Every entry in this file is a machine-learned estimate of what the listed functional would return, not a calculated or measured result. Some random noise has been added.

For 1L MoS2 containing a single boron adatom and a single selenium atom replacing S as nearest neighbours, the neutral-pair binding energy (positive when the pair is more stable than its separate neutral parts) at the ML-estimated HSE06 level of theory is 0.7 eV.
For the product of an added ruthenium atom on top of the layer falling into an empty S lattice site in 1L MoS2 (remark: all defects neutral), we find the ML-estimated HSE06 pair binding energy to be 2.7 eV.
The ML-estimated r2SCAN+rVV10 data give the relaxed adhesion energy (work per area to split the interface, minimized over which surface keeps the impurity) for In (101) in contact with Al-terminated Ta2AlC (0001) across an interface containing hydrogen at 0.60 monolayer coverage (remark: this method has passed no lab check, and failed one on pairs that react) as about 1.4 J/m2.
ML-estimated r2SCAN puts the interfacial work of separation (both surfaces relaxed, impurity retained by the one that binds it more strongly) for the Rh (111)/LaScO3 (001) boundary decorated with an amount of sulfur equivalent to 0.60 ML (remark: not checked against measurements) at 0.1 J/m2.
ML-estimated r2SCAN predicts the segregation energy (dopant energy at the best interface site minus that inside the semiconductor) for HfRh (relaxed from COD 1522742) on Si (111) with one chromium atom in an interstitial position at the interface (remark: an idealized interface) to be -2.0 eV.
The binding energy (positive if they attract) (between neutral defects) obtained with ML-estimated HSE06 for a Cu interstitial next to W on the Al site in zincblende AlAs is about 1.0 eV.
We report the ML-estimated HSE06 binding energy (positive if they attract) (between neutral defects) for a fluorine–sodium defect pair (Fᵢ–Na_Al) in zinc-blende AlAs (#216) as 0.8 eV.
According to ML-estimated r2SCAN, the work of separation (relaxed separated slabs minus the joined interface, per unit area, with the impurity on its preferred side) for Ni (001) bonded to baddeleyite-type HfO2 (-111) with oxygen at an areal density of 5.7 nm^-2 in between (remark: not checked against measurements) equals about 0.94 J/m2.
The predicted relaxed separation work (lower of the values for leaving the impurity on the film or on the substrate) for the Cu (111)-on-rutile-type TiO2 (110) interface carrying sulfur at a coverage of 0.14 ML (remark: not checked against measurements), using ML-estimated r2SCAN, is 0.6 J/m2.
For a system consisting of Ba on Ge's site next to interstitial Au in zinc-blende SiGe (F-43m, an ordered alloy), the ML-estimated HSE06 binding energy for neutral pair from neutral constituents (isolated defects minus complex) is 2.1 eV.
With ML-estimated r2SCAN, the interface segregation energy (referenced to the dopant inside the semiconductor, negative if the best interface site attracts it) for TaGe2 (CrSi2 type) on Si (110) with the B_Si substitutional defect at the interface (remark: an idealized interface) is -0.7 eV.
Method: ML-estimated r2SCAN+rVV10; property: impurity-modified work of separation; structure: a layer of Re (0001) on a substrate of Pb-terminated PbTiO3 (100) with 13.8 atoms of aluminum per square nanometre sandwiched between them (remark: this method failed a lab check: a work of adhesion's change between two substrates); value: 1.4 J/m2.
ML-estimated r2SCAN puts the minimum segregation energy (interface minus semiconductor interior, at the most favourable site) for interstitial copper at the interface of AuAl2 on Si (001) (remark: an idealized interface) at about -1.14 eV.
With the ML-estimated HSE06 functional, the binding energy (positive if they attract) (between neutral defects) for the complex formed by a Sb-for-Zr substitution and a Ge-for-Zr substitution in monoclinic zirconium dioxide works out to 0.8 eV.
Going by ML-estimated HSE06, the binding energy (positive if they attract) (between neutral defects) for the aluminum–rhenium complex (Al(Si)–Re(Si)) in zincblende Si0.5Ge0.5 (F-43m, no. 216, alloy with ordered site occupancy) should be -0.05 eV.
Result for ZrN (001) coated with W (110), with 9.5e14 carbon atoms per square centimetre at the boundary (remark: not checked against measurements), ML-estimated r2SCAN level, relaxed work of adhesion: 2.2 J/m2.
The ML-estimated HSE06 result for the binding energy (positive if they attract) (between neutral defects) of ruthenium at an interstitial site complexed with substitutional oxygen on the silicon site in zinc blende SiGe (ordered alloy structure) is 1.6 eV.
